Compound  Symmetry  Functional  Reflectivity (633 nm) [%]
B2TiPaO  P4/mmm  ML-r2SCAN meta-GGA  51
ordered YHf₀.₅Ti₀.₅N₂  P2/m  ML-r2SCAN meta-GGA  46
Y₅Ga  Cmmm  ML-r2SCAN meta-GGA  56
Hf₃CuAs  Cmcm  ML-r2SCAN meta-GGA  51
PaHSI  R3m  ML-r2SCAN+rVV10  19
K₂Sr₃Ag₂N₄  R-3m  ML-r2SCAN meta-GGA  18
Mn₂Au₃Si  P6₃/mmc  ML-r2SCAN meta-GGA  58
YAu₅Pd₄  P4/mmm  ML-r2SCAN meta-GGA  59
Ta₂Nb₃Al₃  Immm  ML-r2SCAN meta-GGA  59
La8Sn2Bi  C2/m  ML-r2SCAN meta-GGA  58
Cu₅ZnAl₂  I4/mmm  ML-r2SCAN meta-GGA  59
Ga₂VPt  P4/mmm  ML-r2SCAN meta-GGA  54
TiSc₄  P4/mcc  ML-r2SCAN+rVV10  52
VMoMn₂Si₄  P-6m2  ML-r2SCAN meta-GGA  50
AlInFe₃Co₃Ru₄  Pmn2₁  ML-r2SCAN meta-GGA  61
NiMn₂Co₅  I4/mmm  ML-r2SCAN meta-GGA  59
Sc₂ZnSi₃  P-6m2  ML-r2SCAN meta-GGA  56
Pa5Ga11  P4mm  ML-r2SCAN meta-GGA  59
Zr₄NbCd₄Ru₁₀W  P4/mbm  ML-r2SCAN meta-GGA  55
ScMnAl₃  Pnma  ML-r2SCAN meta-GGA  54
Y₃Au₂Ga₃  Cmcm  ML-r2SCAN meta-GGA  53
Ag₅Zn₃  Cmmm  ML-r2SCAN meta-GGA  86
Ta₃Si₂  P4/mbm  ML-r2SCAN meta-GGA  55
Pd₈BiTe₂  C2/m  ML-r2SCAN meta-GGA  57